# Learned estimates of DFT results for known or invented materials (not simulated directly)

Formula  Space group  System  Method  Remark  Result
Ge2La4N5  C2/m  -  ML-r²SCAN  -  permittivity at 633 nm (ε1) 7.9
B8CuEu2O16  P2_1/c  at 300 kelvin  ML-r²SCAN  -  frequency below which heat is carried (90%) 271 cm-1
InSi4Y5  P4_2/mbc  -  ML-r²SCAN  -  absorption of a small sphere in water (400 to 700 nm) 14.4 μm²/μm³
B4N2PbSb2  C2/m  -  ML-r2SCAN+rVV10  -  states at Fermi level with spin-orbit coupling 0.118 per eV per atom
Au8CuDy2O16  P1  -  ML-r²SCAN  -  Debye temperature of the mean phonon frequency 646 K
K4Hg2PoSe  Amm2  -  ML-r2SCAN+rVV10  -  elastic constant (C11) 33 GPa
AlCa12Pd6  Im-3  -  ML-r²SCAN  -  reflectance (650 nm) 62.0 %
TaIrPtAu  I-4m2  -  ML-r²SCAN  -  states at Fermi level 0.353 per eV per atom
Cs2O6PtTe  P-31c  at 300 kelvin  ML-r²SCAN  -  isochoric heat capacity 1.70 MJ/(m³ K)
AuBi2  Pnnm  -  ML-r2SCAN+rVV10  -  states at Fermi level with spin-orbit coupling 0.450 per eV per atom
Ba2Pt4AgIn3  P-4m2  -  ML-r²SCAN  -  cohesive energy with spin-orbit coupling 4.09 eV/atom
C10H10HgCl2N4  P-1  -  ML-r2SCAN+rVV10 shifted to the HSE06 gap  -  refractive index at long wavelengths 1.84
RbNaO  P4/nmm  -  ML-r²SCAN  -  hole mass (along c) 5.0 m_e
Zr4RhGa  I422  -  ML-r²SCAN  -  lowest plasmon 16.4 eV
C15H14FPO2  C2  -  ML-r2SCAN+rVV10  -  distance to the next conduction band 0.04 eV
Br5Rb6  C2/m  -  ML-r2SCAN+rVV10  -  net moment 0.055 μB per atom
Pt (001)/TaN (10−10) (tungsten carbide type)  -  -  ML-r2SCAN+rVV10  this method failed a lab check  work of adhesion (at most twice the metal's surface energy) 2.69 J/m²
InxGa1−xSb (x = 0.4375)/CdSe interface, coherently strained to (001)-oriented InAs  -  -  ML-HSE06 with spin–orbit coupling  -  estimated second layer's gap 1.35 eV
Ba4Hf3TiO12  P-1  -  ML-r²SCAN  -  formation energy with spin-orbit coupling -3.58 eV/atom
CrMoP2  Imm2  -  ML-r²SCAN  -  least unscreened plasma energy over polarisations 2.01 eV
monazite NdPO4 (001) on top of tetragonal TlInTe2 (110)  -  -  ML-r2SCAN+rVV10 with HSE06 band edges  4f levels left out  conduction offset (film less substrate) 2.89 eV
Ba2Be12Ga5Pd12Pt6  P2/m  -  ML-r²SCAN  -  Poisson ratio 0.308
S3Tm4  Pm-3m  -  ML-r²SCAN  -  absorption of a small sphere in water (400 to 700 nm) 38.1 μm²/μm³
Ge3LiP3  Pmc2_1  -  ML-r2SCAN+rVV10 and r2SCAN  -  highest polar longitudinal frequency 405 cm-1
AcInSiGe3S10  Pmn21  -  ML-r2SCAN+rVV10  -  distance to the next valence band 0.002 eV
Na6Yb2TiIn11Pt9  R3  -  ML-r²SCAN  -  sunlight absorbed by an opaque piece 38.3 %
YMn2O5  Pbam  -  ML-r2SCAN+U  -  volume 10.9 Å³ per atom
ordered Hf0.75Ti0.25O2  Cmmm  -  ML-r²SCAN  -  net moment 0.000 μB per atom
C4H10NiCl4F6N2  C2/c  -  ML-r2SCAN+rVV10  -  density 2.05 g/cm³
AgLaSnY  F-43m  -  ML-r²SCAN  -  interband ε2 (3 eV) 12.8
BaSb2SrZn  Cmc2_1  (221)-oriented surface  ML-r2SCAN+rVV10  -  estimated gap at face 0.52 eV
As3Ba12N10V3  Pca2_1  -  ML-HSE06+D3  -  largest atomic moment 0.292 μB